Surrogate-model predictions

{"formula": "Pt(001) on Ta2C(01−11) (anti-CdI2 structure)", "xc": "ML-r2SCAN+rVV10", "remark": "this method has passed no lab check, and failed one on pairs that react", "reversible work per unit area to separate the interface into two free surfaces [J/m^2]": 5.06}
{"formula": "tetragonal ZrAl3(101)/rock-salt InTe(110)", "xc": "ML-r2SCAN+rVV10", "work per unit area to separate the interface into two free surfaces [J/m^2]": 1.59}
{"formula": "P42/mnm SnO2(100) on R-3m MgAl2Se4(0001)", "xc": "ML-r2SCAN+rVV10", "work per unit area to separate the interface into two free surfaces [J/m^2]": 0.33}
{"formula": "hexagonal NbB2(0001)/orthorhombic ZrTe5(021)", "xc": "ML-r2SCAN+rVV10", "work per unit area to separate the interface into two free surfaces [J/m^2]": 2.36}
{"formula": "η′-Cu6Sn5(001)/C49 ZrSi2(021)", "xc": "ML-r2SCAN+rVV10", "work per unit area to separate the interface into two free surfaces [J/m^2]": 1.91}
{"formula": "cubic Nb3Sn(110)/rhombohedral Ti2O3(01-12)", "xc": "ML-r2SCAN+rVV10", "work per unit area to separate the interface into two free surfaces [J/m^2]": 2.87}
{"formula": "hexagonal Hf(10-11)/SnSe(100) [Pnma]", "xc": "ML-r2SCAN+rVV10", "remark": "this method failed a lab check: work of separation", "work per unit area to separate the interface into two free surfaces [J/m^2]": 2.52}
{"formula": "Re(0001)/polar orthorhombic hafnia-structured ZrO2(100) interface", "xc": "ML-r2SCAN+rVV10", "remark": "this method failed a lab check: a work of adhesion's change between two substrates", "reversible work per unit area to separate the interface into two free surfaces [J/m^2]": 1.82}
{"formula": "Fm-3m Au(111) on I-42d CuAlTe2(001)", "xc": "ML-r2SCAN+rVV10", "remark": "this method failed a lab check: work of separation", "work per unit area to separate the interface into two free surfaces [J/m^2]": 1.05}
{"formula": "Cmcm HfTe5(010) on Cmcm ZrGe2(010)", "xc": "ML-r2SCAN+rVV10", "work per unit area to separate the interface into two free surfaces [J/m^2]": 1.05}
{"formula": "chalcopyrite AgGaTe2(103)/cubic BaF2(110)", "xc": "ML-r2SCAN+rVV10", "work per unit area to separate the interface into two free surfaces [J/m^2]": 0.27}
{"formula": "half-Heusler LiZnP(110)/cubic InSb(110)", "xc": "ML-r2SCAN+rVV10", "work per unit area to separate the interface into two free surfaces [J/m^2]": 0.51}
{"formula": "B2 TiRe(100)/orthorhombic LaAsTe(101)", "xc": "ML-r2SCAN+rVV10", "remark": "this method failed a lab check: work of separation", "work per unit area to separate the interface into two free surfaces [J/m^2]": 2.04}
{"formula": "tetragonal MoO2(101)/tetragonal Nb5Ge3(101)", "xc": "ML-r2SCAN+rVV10", "work per unit area to separate the interface into two free surfaces [J/m^2]": 3.38}
{"formula": "C15 YRh2(110)/rhombohedral RbLuSe2(10-14)", "xc": "ML-r2SCAN+rVV10", "remark": "this method failed a lab check: work of separation", "work per unit area to separate the interface into two free surfaces [J/m^2]": 1.31}
{"formula": "Ni(001)/V-terminated SrVO3(001) interface", "xc": "ML-r2SCAN+rVV10", "remark": "this method has passed no lab check, and failed one on pairs that react", "reversible work per unit area to separate the interface into two free surfaces [J/m^2]": 2.25}
{"formula": "fcc Th(100)/orthorhombic Nb5B6(010)", "xc": "ML-r2SCAN+rVV10", "work per unit area to separate the interface into two free surfaces [J/m^2]": 3.4}
{"formula": "tetragonal Ni2B(211)/orthorhombic Ni2Ge(100)", "xc": "ML-r2SCAN+rVV10", "work per unit area to separate the interface into two free surfaces [J/m^2]": 3.6}
{"formula": "orthorhombic BaPbO3(001)/rhombohedral GeTe(11-20)", "xc": "ML-r2SCAN+rVV10", "work per unit area to separate the interface into two free surfaces [J/m^2]": 1.65}
{"formula": "413 MAX phase AlTi4N3(0001)/rhombohedral RbSmO2(10-14)", "xc": "ML-r2SCAN+rVV10", "remark": "this method failed a lab check: work of separation", "work per unit area to separate the interface into two free surfaces [J/m^2]": 1.55}
{"formula": "γ′-Cu3Al(001)/monoclinic As2Te3(100)", "xc": "ML-r2SCAN+rVV10", "remark": "this method failed a lab check: work of separation", "work per unit area to separate the interface into two free surfaces [J/m^2]": 1.03}
{"formula": "Fm-3m PtIn2(110) on Pca21 ZrO2(110)", "xc": "ML-r2SCAN+rVV10", "remark": "this method failed a lab check: work of separation", "work per unit area to separate the interface into two free surfaces [J/m^2]": 0.94}
{"formula": "Pd(111)/InTaO4(010) interface", "xc": "ML-r2SCAN+rVV10", "remark": "this method failed a lab check: a work of adhesion's change between two substrates", "reversible work per unit area to separate the interface into two free surfaces [J/m^2]": 1.42}
{"formula": "Fd-3m LiGa(111) on I4/mcm Cr5B3(112)", "xc": "ML-r2SCAN+rVV10", "work per unit area to separate the interface into two free surfaces [J/m^2]": 2.67}
{"formula": "cubic CdF2(110)/cubic Ca3SnO(110)", "xc": "ML-r2SCAN+rVV10", "work per unit area to separate the interface into two free surfaces [J/m^2]": 2.4}
{"formula": "γ′-Cu3Al(100)/hexagonal FeSn(0001)", "xc": "ML-r2SCAN+rVV10", "work per unit area to separate the interface into two free surfaces [J/m^2]": 3.39}
{"formula": "cubic SrHg(110)/cubic TaN(100)", "xc": "ML-r2SCAN+rVV10", "work per unit area to separate the interface into two free surfaces [J/m^2]": 1.29}
{"formula": "C15 HfMo2(110)/antifluorite Na2O(110)", "xc": "ML-r2SCAN+rVV10", "remark": "this method failed a lab check: work of separation", "work per unit area to separate the interface into two free surfaces [J/m^2]": 2.28}
{"formula": "P-421c Pd4S(001) on Fm-3m CaTe(100)", "xc": "ML-r2SCAN+rVV10", "remark": "this method failed a lab check: work of separation", "work per unit area to separate the interface into two free surfaces [J/m^2]": 1.55}
{"formula": "Fm-3m Al(100) on Immm K2PtS2(011)", "xc": "ML-r2SCAN+rVV10", "remark": "this method failed a lab check: work of separation", "work per unit area to separate the interface into two free surfaces [J/m^2]": 0.41}
{"formula": "tetragonal Ti5Si4(101)/cubic LaPb3(100)", "xc": "ML-r2SCAN+rVV10", "work per unit area to separate the interface into two free surfaces [J/m^2]": 1.92}
{"formula": "trigonal ZrTe2(0001)/tetragonal Sr4P2O(101)", "xc": "ML-r2SCAN+rVV10", "remark": "this method failed a lab check: work of separation", "work per unit area to separate the interface into two free surfaces [J/m^2]": 0.7}